Cu0.01Bi1.6Ge0.4S3's room-temperature ML-estimated direct gap is 0.83 electron volts.